Estimates from a network trained on simulations for known or invented materials

an ML model of a learned potential gives amorphous Se0.62As0.23S0.15 a density of 3.88 g/cm³.
an ML model of a learned potential predicts that amorphous Si0.49Al0.44Ta0.07O1.81 has a density of 2.83 g/cm³.
an ML model of a learned potential gives amorphous Y51Si49 oxide a density of 3.89 g/cm³.
an ML model of a learned potential gives amorphous Sb38Se62 a density of 5.18 g/cm³.
an ML model of a learned potential gives amorphous Ga0.6Ta0.4O1.9 a density of 5.48 g/cm³.
an ML model of a learned potential predicts that amorphous Sc0.59Si0.33Ta0.08O1.75 has a density of 3.72 g/cm³.
an ML model of a learned potential gives amorphous Se0.52As0.18Si0.15Ga0.15 a density of 3.98 g/cm³.
an ML model of a learned potential predicts that amorphous Te0.38As0.25Ge0.23Se0.08Si0.06 has a density of 4.88 g/cm³.
an ML model of a learned potential gives amorphous Se0.71Te0.15Sb0.14 a density of 4.86 g/cm³.
an ML model of a learned potential gives amorphous silicon lanthanum titanium oxynitride (La/(Si+La+Ti) = 0.3, Ti/(Si+La+Ti) = 0.04, N/(N+O) = 0.13) a density of 3.78 g/cm³.
an ML model of a learned potential gives amorphous Se0.42Ge0.27Sb0.22As0.09 a density of 4.96 g/cm³.
an ML model of a learned potential gives amorphous Si0.89Sr0.11O1.89 a density of 2.45 g/cm³.
an ML model of a learned potential gives amorphous Si82Sr13Al5 oxide a density of 2.52 g/cm³.
an ML model of a learned potential gives amorphous S0.87Si0.1Ge0.03 a density of 1.89 g/cm³.
an ML model of a learned potential gives amorphous lanthanum silicon strontium oxynitride (Si/(La+Si+Sr) = 0.41, Sr/(La+Si+Sr) = 0.11, N/(N+O) = 0.35) a density of 4.93 g/cm³.
an ML model of a learned potential predicts that amorphous As49Ge6Se45 has a density of 4.27 g/cm³.
an ML model of a learned potential predicts that amorphous Y0.57Ti0.43O1.71 has a density of 4.80 g/cm³.
an ML model of a learned potential gives amorphous silicon aluminum tantalum oxynitride (Al/(Si+Al+Ta) = 0.1, Ta/(Si+Al+Ta) = 0.08, N/(N+O) = 0.22) a density of 2.96 g/cm³.
an ML model of a learned potential gives amorphous Si43Al23Sc23Y11 oxynitride with 40% N a density of 3.38 g/cm³.
an ML model of a learned potential gives amorphous Si0.82Ti0.18Ox a density of 2.32 g/cm³.
an ML model of a learned potential gives amorphous gallium yttrium titanium oxynitride (Y/(Ga+Y+Ti) = 0.13, Ti/(Ga+Y+Ti) = 0.06, N/(N+O) = 0.08) a density of 4.46 g/cm³.
an ML model of a learned potential gives amorphous Te0.45Sb0.19Ge0.19As0.12Se0.05 a density of 5.52 g/cm³.
an ML model of a learned potential predicts that amorphous La56Si26Y18 oxynitride with 28% N has a density of 5.34 g/cm³.
an ML model of a learned potential gives amorphous Mg0.71Si0.25Ti0.04O1.29 a density of 2.87 g/cm³.
an ML model of a learned potential predicts that amorphous Al0.49Sc0.22Ta0.17Si0.12O1.73 has a density of 4.12 g/cm³.
an ML model of a learned potential predicts that amorphous Ge-Sb-Se-Te (30 at.% Sb, 20 at.% Se and 20 at.% Te, balance Ge) has a density of 5.41 g/cm³.
an ML model of a learned potential gives amorphous silicon tantalum oxynitride (Ta/(Si+Ta) = 0.13, N/(N+O) = 0.33) a density of 3.34 g/cm³.
an ML model of a learned potential predicts that amorphous Si0.47Ta0.45Al0.08O2.19 has a density of 4.34 g/cm³.
an ML model of a learned potential gives amorphous Ge0.38As0.35S0.27 a density of 4.17 g/cm³.
an ML model of a learned potential gives amorphous scandium silicon oxynitride (Si/(Sc+Si) = 0.32, N/(N+O) = 0.34) a density of 3.57 g/cm³.
an ML model of a learned potential gives amorphous Si0.78Ta0.22O2.11 a density of 3.27 g/cm³.
an ML model of a learned potential predicts that amorphous Al0.51Si0.23La0.16Y0.1O1.61 has a density of 3.67 g/cm³.